# Predictions of a model fitted to DFT for materials that may not exist (not first-principles results)

Formula  Functional  Remark  ΔVth [V]
amorphous SiO2/HfO2 with an oxide layer of 75% W and 25% Gd  ML-r²SCAN  a learned potential made the glass; this method failed a lab check; the HfO2 is largely crystalline  -0.224
a-SiO2/(Cs,Tm)Ox/a-HfO2 (Cs:Tm = 75:25 in the interlayer)  ML-r²SCAN  a learned potential made the glass; this method failed a lab check; the HfO2 is largely crystalline  -1.746
a-SiO2/(Ta,U)Ox/a-HfO2 (Ta:U = 75:25 in the interlayer)  ML-r²SCAN  a learned potential made the glass; this method failed a lab check; the HfO2 is largely crystalline  -0.274
amorphous SiO2/HfO2 with an oxide layer of 75% Tl and 25% Sc  ML-r²SCAN  a learned potential made the glass; this method failed a lab check; the HfO2 is largely crystalline  -1.001
a-SiO2/(Rb,Ge)Ox/a-HfO2 (Rb:Ge = 50:50 in the interlayer)  ML-r²SCAN  a learned potential made the glass; this method failed a lab check; the HfO2 is largely crystalline  -1.126
a-SiO2/(Se,Gd)Ox/a-HfO2 (Se:Gd = 75:25 in the interlayer)  ML-r²SCAN  a learned potential made the glass; this method failed a lab check; the HfO2 is largely crystalline  -0.664
a-SiO2/(Ag,Mg)Ox/a-HfO2 (Ag:Mg = 50:50 in the interlayer)  ML-r²SCAN  a learned potential made the glass; this method failed a lab check; the HfO2 is largely crystalline  -0.789
amorphous SiO2/HfO2 with an oxide layer of 75% Ba and 25% In  ML-r²SCAN  a learned potential made the glass; this method failed a lab check; the HfO2 is largely crystalline  -1.149
a-SiO2/(Lu,B)Ox/a-HfO2 (Lu:B = 75:25 in the interlayer)  ML-r²SCAN  a learned potential made the glass; this method failed a lab check; the HfO2 is largely crystalline  -0.204
a-SiO2/(Ba,U)Ox/a-HfO2 (Ba:U = 75:25 in the interlayer)  ML-r²SCAN  a learned potential made the glass; this method failed a lab check; the HfO2 is largely crystalline  -0.906
amorphous SiO2/HfO2 with an oxide layer of 75% W and 25% Ti  ML-r²SCAN  a learned potential made the glass; this method failed a lab check; the HfO2 is largely crystalline  -0.191
a-SiO2/(Ti,Ho)Ox/a-HfO2 (Ti:Ho = 75:25 in the interlayer)  ML-r²SCAN  a learned potential made the glass; this method failed a lab check; the HfO2 is largely crystalline  -0.111
amorphous SiO2/HfO2 with an oxide layer of 50% Li and 50% Sn  ML-r²SCAN  a learned potential made the glass; this method failed a lab check; the HfO2 is largely crystalline  -0.470
a-SiO2/(Dy,Lu)Ox/a-HfO2 (Dy:Lu = 75:25 in the interlayer)  ML-r²SCAN  a learned potential made the glass; this method failed a lab check; the HfO2 is largely crystalline  -0.346
amorphous SiO2/HfO2 with an oxide layer of 75% Dy and 25% Sr  ML-r²SCAN  a learned potential made the glass; this method failed a lab check; the HfO2 is largely crystalline  -0.622
a-SiO2/(La,U)Ox/a-HfO2 (La:U = 50:50 in the interlayer)  ML-r²SCAN  a learned potential made the glass; this method failed a lab check; the HfO2 is largely crystalline  -0.327